Crystal, Space group, Theory, Mean lattice thermal conductivity with one isotope of each element at 300 K by the Boltzmann equation in r2SCAN [W/(m K)]
Al2GeTe, I-42d, ML-DFT-r2SCAN, 24